crystal  space group  theory  elastic constant C$_{12}$ [GPa]
ScPt8  I4/mmm  ML-r2SCAN meta-GGA  158
La2CuAl  R3m  ML-r2SCAN meta-GGA  32
Au$_{7}$Cu  Fm$\bar{3}$m, No. 225  ML-r2SCAN meta-GGA  150
Ba$_{2}$Cu$_{3}$In$_{2}$  C2/m, No. 12  ML-r2SCAN meta-GGA  27
V$_{3}$Pd$_{2}$In$_{4}$  C2/m, No. 12  ML-r2SCAN meta-GGA  82
Zr3Ti2Mn3  R-3m  ML-r2SCAN meta-GGA  42
La$_{6}$P$_{5}$S  C2/m, No. 12  ML-r2SCAN+rVV10  40
Ba$_{2}$IrPt$_{3}$Sn$_{4}$  P$\bar{4}$m2, No. 115  ML-r2SCAN meta-GGA  58
Si$_{4}$Pd$_{3}$Cu  P4/mmm, No. 123  ML-r2SCAN meta-GGA  132
SrNi$_{3}$Sn$_{4}$O$_{12}$  R$\bar{3}$, No. 148  ML-r2SCAN meta-GGA  123
Hf12CuGe3Pd2  P2/m  ML-r2SCAN meta-GGA  101
PdAsSb  F$\bar{4}$3m, No. 216  ML-r2SCAN+rVV10  70